Surrogate-model predictions

| crystal | theory | remark | ideal work of separation [J/m2] |
|---|---|---|---|
| MnPt(110)/K3Sb(10-10) interface | ML-predicted r2SCAN+rVV10 | this method failed a lab check: work of separation | 1.1 |
| Cmcm HfGe2(001) on C2/m As2Te3(001) | ML-predicted r2SCAN+rVV10 | this method failed a lab check: work of separation | 1.1 |
| R3m MoS2(0001) on Cmcm InBr(010) | ML-predicted r2SCAN+rVV10 | - | 0.3 |
| HfMo2(110)/Zr3Si(100) interface | ML-predicted r2SCAN+rVV10 | - | 4.4 |
| Cu(111)/CdO(100) interface | ML-predicted r2SCAN+rVV10 | this method failed a lab check: work of separation | 1.4 |
| Pnma FeB(110) on Fm-3m Pt(111) | ML-predicted r2SCAN+rVV10 | - | 4.3 |
| P42/mnm Ti2N(111) on P63/mmc Ru(10-10) | ML-predicted r2SCAN+rVV10 | - | 5.4 |
| Cu2SnTe3(121)/W5Si3(101) interface | ML-predicted r2SCAN+rVV10 | - | 2.4 |